Machine-learning estimates, not calculations

compound; method; remark; result
I-42d ZnGeAs2(101) on P-4m2 AlInAs2(100) [zincblende (110)]; ML-estimated r2SCAN+rVV10; -; work of interfacial separation 0.92 J m⁻²
tetragonal BaTiO₃(110) on top of Rb₂SnCl₆(110); ML-estimated r2SCAN+rVV10; -; work of interfacial separation 0.37 J m⁻²
ScPt₃(110) on top of ZnSb(100); ML-estimated r2SCAN+rVV10; this method failed a lab check: work of separation; work of interfacial separation 2.84 J m⁻²
Hf₂Ge(211) on top of ThNi₂(0001); ML-estimated r2SCAN+rVV10; -; work of interfacial separation 4.27 J m⁻²
Hf₅Te₄(110) on top of CaP(101̄0); ML-estimated r2SCAN+rVV10; this method failed a lab check: work of separation; work of interfacial separation 1.56 J m⁻²
AuZn(100) on top of Ni₃Se₂(101̄1); ML-estimated r2SCAN+rVV10; -; work of interfacial separation 1.58 J m⁻²
R-3m Sr2NBr(10-11) on P21/c Bi2O3(010); ML-estimated r2SCAN+rVV10; -; work of interfacial separation 0.46 J m⁻²
YVO₄(110)–Sn(100) interface; ML-estimated r2SCAN+rVV10; this method failed a lab check: a work of adhesion's change between two substrates; work of separation (WoS) 0.44 J m⁻²
PtGe₂(110) on top of NbFeSb(110); ML-estimated r2SCAN+rVV10; this method failed a lab check: work of separation; work of interfacial separation 2.49 J m⁻²
Ru₅Si₃(100) on top of tetragonal ZrO₂(001); ML-estimated r2SCAN+rVV10; this method failed a lab check: work of separation; work of interfacial separation 1.62 J m⁻²
Ta-ended ε-TaN-type TaN(0001)–Tl(0001) interface; ML-estimated r2SCAN+rVV10; this method has passed no lab check, and failed one on pairs that react; work of separation (WoS) 2.8 J m⁻²
HoRh(110) on top of LaInO₃(100); ML-estimated r2SCAN+rVV10; this method failed a lab check: work of separation; work of interfacial separation 2.43 J m⁻²
AlP(110) on top of CaCd₂P₂(0001); ML-estimated r2SCAN+rVV10; -; work of interfacial separation 0.8 J m⁻²
layered boron nitride-type BN(0001)–La(001) interface; ML-estimated r2SCAN+rVV10; this method failed its lab check; work of separation (WoS) 0.31 J m⁻²
P-6m2 ZrTe(10-11) on C2/m CoGe(100); ML-estimated r2SCAN+rVV10; -; work of interfacial separation 2.61 J m⁻²
P4/mmm TaRu(110) on P63mc BeO(11-20); ML-estimated r2SCAN+rVV10; this method failed a lab check: work of separation; work of interfacial separation 1.42 J m⁻²
IrGe₄(101̄0) on top of Cu₂MgSiSe₄(010); ML-estimated r2SCAN+rVV10; this method failed a lab check: work of separation; work of interfacial separation 0.87 J m⁻²
P42/mnm MnO2(100) on I-42d CuInTe2(001); ML-estimated r2SCAN+rVV10; -; work of interfacial separation 0.86 J m⁻²
Fd-3m YRh2(111) on P63/mmc Ru(0001); ML-estimated r2SCAN+rVV10; -; work of interfacial separation 3.86 J m⁻²
SrVO₃(110)–Cr(110) interface; ML-estimated r2SCAN+rVV10; this method has passed no lab check, and failed one on pairs that react; work of separation (WoS) 2.36 J m⁻²
VTc(111) on top of NbIr(100); ML-estimated r2SCAN+rVV10; -; work of interfacial separation 5.67 J m⁻²
YCo₅(101̄0) on top of TaB₂(101̄2); ML-estimated r2SCAN+rVV10; -; work of interfacial separation 4.64 J m⁻²
BaAg₅(101̄0) on top of ScSb(100); ML-estimated r2SCAN+rVV10; -; work of interfacial separation 1.12 J m⁻²
Pmmn CuTe(001) on R-3m KLaTe2(0001); ML-estimated r2SCAN+rVV10; this method failed a lab check: work of separation; work of interfacial separation 0.25 J m⁻²